Learned estimates of DFT results for real and hypothetical materials

ML-r2SCAN and r2SCAN+rVV10 predicts that CdIn$_{6}$Hg$_{2}$S$_{12}$ (Imma, #74) has an electronic polarizability volume of 70 Å³ per formula unit.
ML-HSE06 gives ScSnO$_{3}$ (R$\bar{3}$, #148) an electronic polarizability volume of 8.6 Å³ per formula unit.